{"formula": "Y5Fe3", "sg": "P63/mcm", "case": "(0001) surface", "xc": "ML-r²SCAN", "WF [eV]": 2.80}
{"formula": "AlPt5Sc2Si3Sn(10-10) surface", "sg": "P63mc, #186", "xc": "ML-r²SCAN", "WF [eV]": 4.29}